# A fitted model's guesses for materials that may not exist (not calculations)

Compound	Method	Remark	n-type SBH [eV]
tetragonal Sr2Nb5O9(001) contact on cubic C(111)	ML-r2SCAN+rVV10 with HSE06 band edges	this method failed a lab check	3.96
Pmmn Cu3Al(100) on I-4 BPO4(100)	ML-r2SCAN+rVV10 with HSE06 band edges	this method failed a lab check	2.38
P-3m1 PdTe2(0001) on Pnma YF3(010)	ML-r2SCAN+rVV10 with HSE06 band edges	this method failed a lab check	4.26
fcc Cu(100) contact on M-GdNbO4(010)	ML-r2SCAN+rVV10 with HSE06 band edges	this method failed a lab check; 4f levels left out	0.73
monoclinic CuAl(001) contact on cubic SrTe(100), coincidence cell 2	ML-r2SCAN+rVV10 with HSE06 band edges	this method failed a lab check	0.78
cubic LaRh2(110) contact on orthorhombic Cu2ZnSiS4(110)	ML-r2SCAN+rVV10 with HSE06 band edges	this method failed a lab check	1.43
face-centered cubic Pt(110) contact on tetragonal Cu2S(101)	ML-r2SCAN+rVV10 with HSE06 band edges	this method failed a lab check	0.75
hexagonal MnSb(10-10) contact on orthorhombic GeS(100)	ML-r2SCAN+rVV10 with HSE06 band edges	this method failed a lab check	1.04
cubic Co2MnSi(110) contact on cubic GeTe(111), coincidence cell 2	ML-r2SCAN+rVV10 with HSE06 band edges	this method failed a lab check	0.17
orthorhombic V3B4(001) contact on rhombohedral InSe(0001)	ML-r2SCAN+rVV10 with HSE06 band edges	this method failed a lab check	0.47
face-centered cubic Au(111) contact on tetragonal Ba2HfS4(001)	ML-r2SCAN+rVV10 with HSE06 band edges	this method failed a lab check	0.01
Pm-3m MgAu(100) on Pnma GdAlO3(110)	ML-r2SCAN+rVV10 with HSE06 band edges	this method failed a lab check; 4f levels left out	2.33
hexagonal VB2(10-11) contact on orthorhombic Ba2ZnBi2(110)	ML-r2SCAN+rVV10 with HSE06 band edges	this method failed a lab check	0.20
I41md NbAs(001) on Fd-3m C(110)	ML-r2SCAN+rVV10 with HSE06 band edges	this method failed a lab check	4.41
Fm-3m Au(111) on F-43m InAs(100)	ML-r2SCAN+rVV10 with HSE06 band edges	this method failed a lab check	-0.11
cubic TiRu(110) contact on cubic C(110), coincidence cell 3	ML-r2SCAN+rVV10 with HSE06 band edges	this method failed a lab check	4.39
tetragonal WSi2(001) contact on antifluorite Na2Te(111), coincidence cell 2	ML-r2SCAN+rVV10 with HSE06 band edges	this method failed a lab check	1.32
hexagonal La(0001) contact on monoclinic MgV2O6(001), coincidence cell 2	ML-r2SCAN+rVV10 with HSE06 band edges	this method failed a lab check	0.48
hexagonal MoP(0001) contact on rhombohedral Al2O3(0001)	ML-r2SCAN+rVV10 with HSE06 band edges	this method failed a lab check	3.87
I4/mcm Fe2B(101) on Pnma SrHfO3(001)	ML-r2SCAN+rVV10 with HSE06 band edges	this method failed a lab check	1.96
tetragonal YB4(100) contact on half-Heusler NbFeSb(110)	ML-r2SCAN+rVV10 with HSE06 band edges	this method failed a lab check	0.54
orthorhombic RuB2(110) contact on trigonal MgBr2(0001)	ML-r2SCAN+rVV10 with HSE06 band edges	this method failed a lab check	2.46
P63/mmc Hf2S(0001) on I4/mmm Na4OI2(001)	ML-r2SCAN+rVV10 with HSE06 band edges	this method failed a lab check	0.65
cubic TiW(111) [bcc (111)] contact on orthorhombic CaB2O4(001)	ML-r2SCAN+rVV10 with HSE06 band edges	this method failed a lab check	2.17